SrTiO3 in Pm-3m, H_i center by an ML model of the study of a defect (r2SCAN, against HSE06's band edges) (remark: further charges may be stable) -> formation energy of the defect with the Fermi level at mid-gap, under growth conditions that favour it 0.45 eV
Sr6Sm2Ga4O15 in C2, Mn_Ga center, in the growth that favours it most by ML-r2SCAN with HSE06 band edges (remark: further charges may be stable) -> E_form (E_F at midgap) 0.72 eV